Machine-learning estimates, not calculations

Formula  Theory  Work of separation [J/m²]
Fdd2 PtF4(010) on R-3 NaBiO3(0001)  estimated r2SCAN+rVV10  0.72
cubic NbC(100) on top of cubic LaPb3(100)  estimated r2SCAN+rVV10  1.43